a-Ge14Se71P15 was studied in ML-r2SCAN+rVV10 (remark: a learned potential made the glass), where its formation energy equals -0.06 eV/atom. Within ML-DFT-HSE06, monoclinic V5Li3K8Cs4Br30 (C2/m, no. 12) is found to have a predicted band gap of 2.45 eV. amorphous In50Te6Se44 was studied in ML-r2SCAN with HSE06's shift (remark: a learned potential made the glass; this method failed a lab check), where its predicted Tauc gap equals 0.72 eV. Within ML-DFT-r2SCAN, amorphous ZrO2 with a crystalline NbPt metal gate (remark: a learned potential made the glass; this method failed a lab check) is found to have an effective work function of 4.08 eV.